Predictions of a model fitted to DFT for known or invented materials (not first-principles results):

When Si8Ag8As7AuS40 (C2/c) is calculated with ML-r2SCAN shifted to the HSE06 gap, the direct absorption at 589 nm is 0.8 per μm. We ran ML-r2SCAN on CaPt7Ge2 (I4/mmm) and found that its reflectance (650 nm) is 57.5 %. When orthorhombic Fe3Si5Ag (Cmmm, No. 65) is calculated with ML-r2SCAN, the Poisson ratio is 0.271. When tetragonal Ga4CrZn3 (P4/mmm, No. 123) is calculated with ML-r2SCAN, the lowest plasmon is 14.2 eV. We ran ML-r2SCAN on monoclinic La3Au2Si4 (C2/m, No. 12) and found that its elastic constant (C33) is 170 GPa. We ran ML-r2SCAN on hexagonal CsSn8 (P6/mmm, No. 191) and found that its resistivity times mean free path along best axis is 11.2 ×10⁻¹⁶ Ω m². When orthorhombic Cd3RuO5 (Cmme, No. 67) is calculated with ML-r2SCAN+U, the lead of parallel spins over the best other order is -15 meV per magnetic atom. We ran ML-r2SCAN+rVV10 on La4CGa (C2/c) and found that its density is 6.26 g/cm³. We ran ML-r2SCAN on tetragonal Ti2Zn4GaNi2 (P4/nmm, No. 129) and found that its interband ε2 (0.75 eV) is 43.7. When tetragonal ScZrAs2 (I4/mmm, No. 139) is calculated with ML-r2SCAN, the interband ε2 (1.25 eV) is 8.2. When trigonal ULi12H12 (P31c, No. 159) is calculated with ML-r2SCAN, the volume is 9.89 Å³ per atom. When Mg incorporated on the In sublattice (MgIn) in rhombohedral CdIn4P4Se (R3m, No. 160) (at the defect's most favorable μ limit) is calculated with ML-r2SCAN+rVV10 with HSE06 band edges (remark: further charges may be stable), the formation energy with Fermi level at valence band top (charge 0) is 1.34 eV.